Estimates, from a fitted model

Table. ML-estimated elastic constant C44 [GPa].
Cr0.92Mn0.08 is 104
Ba3 Ir1 Ni1 O6 is 38.9
O12 Yb1 is 6.9
Fe2 Mn1 Rh9 is 149
Ag1 Br6 K2 La1 is 5.9
Bi2 O4 Zn1 is 30.5
Li1 Se1 is 13.4
F2 is 1.66
Ba1 Cl6 Ir1 [R-3, rhombohedral] is 11.0
P1 Si2 is 36.2
K2AgBiI6 is 7.3
Ba3BSbO3 is 23.2
Cd2Ge is 26.4
SiO is 27.6
Al2 Mo4 Nb15 is 55
BiTe0.2S0.8 is 24.4